# Properties predicted by machine learning for materials that may not exist

- film of rubidium fluoride (100) (Fm-3m) on indium disilicate (110) (C2/m): ML-r2SCAN+rVV10 with HSE06 band edges valence band discontinuity ΔE_v (positive if higher in the film) -1.38 eV
- film of InGaP2 (001) (P-4m2) [zincblende (100)] on calcium cyanamide (01-12) (R-3m): ML-r2SCAN+rVV10 with HSE06 band edges valence band discontinuity ΔE_v (positive if higher in the film) 1.79 eV
- film of gallium nitride (110) (F-43m) on bismuth oxyselenide (103) (I4/mmm): ML-r2SCAN+rVV10 with HSE06 band edges valence band discontinuity ΔE_v (positive if higher in the film) -0.71 eV
- film of RbPrSe2 (10-11) (R-3m) on aluminum antimonide (110) (F-43m), coincidence cell 3: ML-r2SCAN+rVV10 with HSE06 band edges (remark: 4f levels left out) valence band discontinuity ΔE_v (positive if higher in the film) -1.13 eV
- I4/mmm Ba2ZrS4(001) on P63mc ZnO(11-20): ML-r2SCAN+rVV10 with HSE06 band edges valence band discontinuity ΔE_v (positive if higher in the film) 0.82 eV
- film of potassium hexachloroplatinate (110) (Fm-3m) on CZTS (100) (I-4): ML-r2SCAN+rVV10 with HSE06 band edges valence band discontinuity ΔE_v (positive if higher in the film) -1.50 eV
- film of sodium iodide (110) (Fm-3m) on bismuth oxytelluride (103) (I4/mmm): ML-r2SCAN+rVV10 with HSE06 band edges valence band discontinuity ΔE_v (positive if higher in the film) -1.40 eV
- film of Rb2PtS2 (011) (Immm) on magnesium bismuthate (101) (P4_2/mnm): ML-r2SCAN+rVV10 with HSE06 band edges valence band discontinuity ΔE_v (positive if higher in the film) 1.08 eV
- Fm-3m NaF(100) on P42/mnm TeS2(100), fit 3: ML-r2SCAN+rVV10 with HSE06 band edges valence band discontinuity ΔE_v (positive if higher in the film) -2.67 eV
- Pnma Sb2Se3(100) on I41/amd ScPO4(100): ML-r2SCAN+rVV10 with HSE06 band edges valence band discontinuity ΔE_v (positive if higher in the film) 3.14 eV
- film of Cu2CdSiTe4 (001) (I-42m) on InGaP2 (112) (P-4m2) [zincblende (110)]: ML-r2SCAN+rVV10 with HSE06 band edges valence band discontinuity ΔE_v (positive if higher in the film) 0.64 eV
- film of cadmium chloride (0001) (R-3m) on RbHoO2 (10-11) (R-3m), coincidence cell 4: ML-r2SCAN+rVV10 with HSE06 band edges (remark: 4f levels left out) valence band discontinuity ΔE_v (positive if higher in the film) -3.66 eV
- film of lanthanum oxyorthosilicate (010) (P2_1/c) on germanium dioxide (110) (P4_2/mnm): ML-r2SCAN+rVV10 with HSE06 band edges valence band discontinuity ΔE_v (positive if higher in the film) 0.66 eV
- film of RbNdO2 (0001) (R-3m) on potassium fluoride (100) (Fm-3m): ML-r2SCAN+rVV10 with HSE06 band edges (remark: 4f levels left out) valence band discontinuity ΔE_v (positive if higher in the film) 5.32 eV
- Pnma Ca2Sn(001) on R-3m KLaO2(0001): ML-r2SCAN+rVV10 with HSE06 band edges valence band discontinuity ΔE_v (positive if higher in the film) 2.34 eV
- film of Ba2NF (0001) (R-3m) on SrMg2N2 (0001) (P-3m1): ML-r2SCAN+rVV10 with HSE06 band edges valence band discontinuity ΔE_v (positive if higher in the film) 0.13 eV
- film of TlErS2 (0001) (R-3m) on Cu2HgSiTe4 (001) (I-42m): ML-r2SCAN+rVV10 with HSE06 band edges (remark: 4f levels left out) valence band discontinuity ΔE_v (positive if higher in the film) 0.17 eV
- film of indium phosphide (110) (F-43m) on NaScO2 (10-14) (R-3m): ML-r2SCAN+rVV10 with HSE06 band edges valence band discontinuity ΔE_v (positive if higher in the film) 1.76 eV
- film of strontium metaantimonate (11-20) (P-31m) on molybdenum disulfide (0001) (P6_3/mmc): ML-r2SCAN+rVV10 with HSE06 band edges valence band discontinuity ΔE_v (positive if higher in the film) -3.03 eV
- I-4 BAsO4(100) on F-43m GaP(110): ML-r2SCAN+rVV10 with HSE06 band edges valence band discontinuity ΔE_v (positive if higher in the film) -5.06 eV
- film of Hf2N2S (0001) (P-3m1) on magnesium hydride (110) (P4_2/mnm), coincidence cell 2: ML-r2SCAN+rVV10 with HSE06 band edges valence band discontinuity ΔE_v (positive if higher in the film) 1.53 eV
- film of selenium (10-10) (P3_121) on cadmium selenide (10-10) (P6_3mc): ML-r2SCAN+rVV10 with HSE06 band edges valence band discontinuity ΔE_v (positive if higher in the film) 0.41 eV
- film of SrCaGe (001) (Pnma) on lithium cyanamide (101) (I4/mmm): ML-r2SCAN+rVV10 with HSE06 band edges valence band discontinuity ΔE_v (positive if higher in the film) 3.38 eV
- film of HgCdTe2 (100) (P-4m2) [zincblende (110)] on Mg3Nb6O11 (01-12) (P-3m1): ML-r2SCAN+rVV10 with HSE06 band edges valence band discontinuity ΔE_v (positive if higher in the film) -0.36 eV